Surrogate-model predictions

We ran estimated HSE06 on a single Se atom replacing O paired with Y at a site normally held by Al at nearest-neighbour distance in corundum (Al2O3) (remark: shallow levels aren't counted) and found that its +4/+3 ionization level above the VBM is 0.3 eV.
We ran surrogate HSE06 on C substituting for B immediately neighbouring one Si atom in place of a host B atom in zinc-blende BN (remark: shallow levels aren't counted) and found that its transition level above valence band (+2/0) is 4.04 eV.
When the Si_Sn-V_Sn pair in litharge-type SnO is calculated with surrogate HSE06 (remark: shallow levels aren't counted), the 0/-1 level, VBM-referenced is 0.1 eV.
We ran surrogate HSE06 on P on the Ga site beside P replacing a Ga atom in crystalline InGaZnO4, with Ga and Zn ordered in rows (remark: shallow levels aren't counted) and found that its energy of the +4/+2 transition above the valence band top is 2.16 eV.
When the Cu_i-Li_i pair in monoclinic HfO2 is calculated with ML-predicted HSE06 (remark: shallow levels aren't counted), the ε(0/-2) − E_V is 5.6 eV.
We ran estimated HSE06 on one F atom in an interstitial position and an extra N atom between lattice sites side by side in ceria (CeO2) in Fm-3m (remark: shallow levels aren't counted) and found that its transition level above valence band (0/-2) is 2.38 eV.
When a complex of a Sc_Si substitution and interstitial Ni in 4H-SiC is calculated with estimated HSE06 (remark: shallow levels aren't counted), the transition level above valence band (+1/0) is 0.69 eV.
We ran estimated HSE06 on Mo occupying one La site directly beside a single Si atom replacing La in hexagonal La2O3 in P-3m1 (remark: shallow levels aren't counted) and found that its +1/0 level, VBM-referenced is 4.23 eV.